- Mg2Si (110)/SiO2 (101) [P41212] stack: ML-r2SCAN+rVV10 (remark: this method failed a lab check) work per unit area to separate the interface into two free surfaces 2.21 J m-2
- SrNbO3 (100)/Sb2Se3 (100) stack: ML-r2SCAN+rVV10 (remark: this method failed a lab check) work per unit area to separate the interface into two free surfaces 1.17 J m-2
- TiTe2 (0001)/Ca2ZnN2 (001) stack: ML-r2SCAN+rVV10 (remark: this method failed a lab check) work per unit area to separate the interface into two free surfaces 0.72 J m-2
- Be (0001)/SrAgP (0001) stack: ML-r2SCAN+rVV10 (remark: this method failed a lab check) work per unit area to separate the interface into two free surfaces 1.15 J m-2
- PtSb (10-11)/Bi2Te2S (0001) stack: ML-r2SCAN+rVV10 (remark: this method failed a lab check) work per unit area to separate the interface into two free surfaces 0.74 J m-2
- Ag3Sn (001)/MgPdF6 (01-12) stack: ML-r2SCAN+rVV10 (remark: this method failed a lab check) work per unit area to separate the interface into two free surfaces 1.59 J m-2
- P-43m Cu3VSe4(110) on Fm-3m Cu(100), fit 4: ML-r2SCAN+rVV10 (remark: this method failed a lab check) work per unit area to separate the interface into two free surfaces 1.46 J m-2
- R-3m RbLuS2(0001) on P63mc CdS(0001)A: ML-r2SCAN+rVV10 (remark: this method failed a lab check) work per unit area to separate the interface into two free surfaces 0.44 J m-2